# Estimates from a network trained on simulations for real and hypothetical materials

Formula	Symmetry	Method	ε∞
monoclinic strontium neodymium gallium oxide (SrNdGaO4)	P2, no. 3	ML-HSE06	3.74